Estimates, from a fitted model

ML-estimated rigidity modulus [gigapascals]:
Cu0.98Mg0.02: 48.0
K0.92Cs0.08Cl: 8.9
KZnF2.4H0.6: 21.2
Cu1 Mg1 Sb1 Te1: 23.1
Sb0.96Ge0.04: 21.1
Ca1 Mg1 O6 Pd2: 77
Cr1 Sb5 Y3: 34.3
Si1.9C0.1N2O: 85
ErAs2: 47.1
FePt2: 88
Al0.87Pt3.13: 86
Ba1 Tl2: 17.3
Mo1 P1 Si1: 136
N2 Si1 W3 (P63/mmc, #194): 143
Mn1 O6 Si2 Zn1: 60
Co1 P4 Yb3: 45.8
Ni2 Sb2 Sn1 Ti1: 55
Ti3Si0.6Ge0.4C2 (P63/mmc, #194): 135
ZnPb: 9.6
Mo5SiTa2: 126
Ag1 Mg1 Zr1: 34.4
Ga1 N1 O1 Ti3: 104
P2 Te1: 19.7
La2Co16.17Ti0.83: 51
Ga6 P1: 35.9
MnReNi2Sb2: 57
Pr0.7Ce0.3B5.87 (Pm-3m, #221): 118
B6 Pr2 Rh21: 85
CaH4TeO6: 28.2
In2Ge: 13.0
Mg0.9Mn0.1O2H2: 35.3
Tm2Zr2O7: 93